These calculated values have been blurred a little, so none is exact

approximate HSE06 gives a vacancy–Si defect pair (V$_{\mathrm{O}}$–Si$_{\mathrm{Y}}$) in cubic yttrium sesquioxide in Ia$\bar{3}$, #206 a binding energy (positive if they attract) (Si_Y(+1) + v_O(+1) → Si_Y–v_O(+2)) of 0.26 eV. approximate HSE06 predicts that an Y–Ti defect pair (Y$_{\mathrm{Hf}}$–Ti$_{\mathrm{Hf}}$) in ferroelectric orthorhombic hafnium(IV) oxide has a binding energy (positive if they attract) (Fermi level at mid-gap) of -0.32 eV. approximate HSE06 gives Li on Al's site next to Zn on Al's site in wurtzite AlN in P63mc a binding energy (positive if they attract) (Li_Al(0) + Zn_Al(-1) → Li_Al–Zn_Al(-1)) of 0.23 eV. approximate HSE06 gives Hf on In's site next to interstitial O in bixbyite In2O3 in Ia-3 a binding energy (positive if they attract) (Hf_In(+1) + O_i(+1) → Hf_In–O_i(+2)) of -0.17 eV. approximate HSE06 predicts that a vacancy–B defect pair (V$_{\mathrm{Ge}}$–B$_{\mathrm{Ge}}$) in diamond-cubic germanium in Fd$\bar{3}$m, #227 has a binding energy (positive if they attract) (B_Ge(-1) + v_Ge(-2) → B_Ge–v_Ge(-3)) of -0.36 eV. approximate HSE06 gives a N–N defect pair (N$_{\mathrm{O}}$–N$_{\mathrm{O}}$) in magnesium monoxide (MgO) in Fm$\bar{3}$m, #225 a binding energy (positive if they attract) (N_O(+1) + N_O(+2) → N_O–N_O(+3)) of 4.22 eV. approximate HSE06 gives an O–O defect pair (O$_{\mathrm{i}}$–O$_{\mathrm{i}}$) in indium gallium zinc oxide (InGaZnO$_{4}$) in P2/m, #10 (ordered alloy structure) a binding energy (positive if they attract) (O_i(+1) + O_i(+1) → O_i–O_i(+2)) of 0.23 eV. approximate HSE06 predicts that Ca on Al's site next to a vacancy of Al in alpha-Al2O3 in R-3c (remark: Ca_Al–v_Al(+1) can rearrange into a lower defect; a lower state of Ca_Al–v_Al(+1) may be missing; Ca_Al–v_Al can rearrange into a lower defect; the host may rearrange around v_Al(+1); v_Al can rearrange into a lower defect) has a binding energy (positive if they attract) (Ca_Al(0) + v_Al(+1) → Ca_Al–v_Al(+1)) of 2.01 eV. approximate HSE06 gives an O–Mg defect pair (O$_{\mathrm{P}}$–Mg$_{\mathrm{Ga}}$) in cubic gallium monophosphide a binding energy (positive if they attract) (Fermi level at the valence band's top) of 1.39 eV. approximate HSE06 predicts that O on C's site next to a vacancy of Si in 4H-SiC in P63mc (remark: v_Si can rearrange into a lower defect) has a binding energy (positive if they attract) (Fermi level at the valence band's top) of 2.36 eV. approximate HSE06 gives a Fe–In defect pair (Fe$_{\mathrm{i}}$–In$_{\mathrm{Si}}$) in elemental silicon-I a binding energy (positive if they attract) (Fermi level at the conduction band's bottom) of -0.15 eV. approximate HSE06 predicts that a Fe–As defect pair (Fe$_{\mathrm{Ga}}$–As$_{\mathrm{N}}$) in wurtzite gallium mononitride in P6$_{3}$mc, #186 has a binding energy (positive if they attract) (As_N(+1) + Fe_Ga(0) + h⁺ → As_N–Fe_Ga(+2)) of 1.07 eV.